Crystal	Theory	Specific interfacial energy [J/m²]
WB$_{2}$/H-terminated diamond(110) Schottky contact	ML-r²SCAN	1.55
YB$_{12}$/InP(110) Schottky contact	ML-r²SCAN	1.63
Nb$_{3}$In/InP(110) Schottky contact	ML-r²SCAN	0.12
Mo$_{2}$C/GaSb(100) Schottky contact	ML-r²SCAN	1.56
NiSi/InAlP$_{2}$(110) Schottky contact	ML-r²SCAN	1.29
CaAg/Ge(110) Schottky contact	ML-r²SCAN	-0.48
WB$_{2}$/Ge(100) Schottky contact	ML-r²SCAN	1.83
Cu/β-Ga$_{2}$O$_{3}$(100) Schottky contact	ML-r²SCAN	1.79
Cd/Ga$_{2}$AsSb(001) Schottky contact	ML-r²SCAN	0.47
Hf5Ga3 on AlN(10-10)	ML-r²SCAN	1.75
YPb$_{3}$/InAlAs$_{2}$(110) Schottky contact	ML-r²SCAN	0.01
YSb/β-Ga$_{2}$O$_{3}$(010) Schottky contact	ML-r²SCAN	-1.28
LaSn$_{3}$/InGaP$_{2}$(001) Schottky contact	ML-r²SCAN	-0.04
TiNi$_{3}$/Cd$_{2}$SeTe(001) Schottky contact	ML-r²SCAN	1.13
Ni$_{2}$Si/ZnTe(110) Schottky contact	ML-r²SCAN	1.56
Mo$_{3}$Ge/F-terminated diamond(111) Schottky contact	ML-r²SCAN	-3.33